ML estimates (not calculations)

According to ML-r²SCAN with HSE06 band edges, ScRh3 on 6H-SiC(0001) (remark: this method failed a lab check) has a Schottky barrier to the conduction band of 1.1 eV. According to ML-r²SCAN+rVV10, HgBFe$_3$As$_4$S [#160] has an incompressibility of 76 GPa. According to ML-r²SCAN+rVV10, amorphous As10S52Se38 (remark: a learned potential made the glass) has a ΔE$_f$ of 0.1 eV atom⁻¹. At the ML-DFT-r2SCAN level, a dilute As solute in Fe [Im-3m] shows a heat of solution ΔH$_{sol}$ from the pure element of 0.1 eV. According to ML-r²SCAN with HSE06's shift, amorphous SiO$_2$–SrO–Y$_2$O$_3$ (50 mol% SiO$_2$, 43.6 mol% SrO, 6.4 mol% Y$_2$O$_3$) (remark: a learned potential made the glass; this method failed a lab check) has a predicted Tauc gap of 6.0 eV. According to ML-DFT-r2SCAN, LiV2Co2Sb2 [Immm] has an incompressibility of 96 GPa. According to ML-r²SCAN+rVV10, CoAl (110)/B-terminated NbB$_2$ (0001) (remark: this method failed a lab check) has a W$_{sep}$ of 4.0 J/m^2. According to ML-r²SCAN+rVV10 with HSE06 band edges, the anti-Ruddlesden-Popper Ca$_4$P$_2$O (001)/cubic Si (110) interface, lattice match 2 has a valence band lineup (Ca$_4$P$_2$O measured from Si) of -1.0 eV. According to ML-r²SCAN and HSE06, Li$_2$Sc$_2$ZrSe$_6$ [#12] has a static k value of 24. At the ML-r²SCAN+U level, Mn2ZrNbO8 [Cmmm] shows a bare plasma frequency ω$_{pl}$ of 2.2 eV. According to ML-DFT-r2SCAN, amorphous SiO$_2$–La$_2$O$_3$–MgO (83 mol% SiO$_2$, 6.4 mol% La$_2$O$_3$, 10.6 mol% MgO) (remark: a learned potential made the glass) has a predicted bandgap energy with band tails included of 4.4 eV. According to ML-HSE06 + SOC, the interface of Al$_{0.125}$Ga$_{0.875}$As$_{0.5625}$Sb$_{0.4375}$ with In$_{0.25}$Al$_{0.75}$Sb grown on InP(110) (remark: this method failed a lab check) has a valence band lineup (Al$_{0.125}$Ga$_{0.875}$As$_{0.5625}$Sb$_{0.4375}$ measured from In$_{0.25}$Al$_{0.75}$Sb) of -0.4 eV. At the ML-DFT-HSE06 level, the Ca$_2$LuN$_3$(010) surface [#2] (from the bulk band edges) shows an IP of 2.9 eV. At the ML-DFT-r2SCAN level, SrMg$_{18}$In$_3$GaPd$_3$ [#189] shows a bare plasma frequency ω$_{pl}$ of 4.2 eV. According to ML-DFT-r2SCAN, the Dy$_2$Ir$_2$Sb(101) surface [#15] has a surface energy of 1.2 J/m^2. At the ML-DFT-r2SCAN level, La2LuV2SiBiO12 [P21/c] shows a hole mass of 17 m0.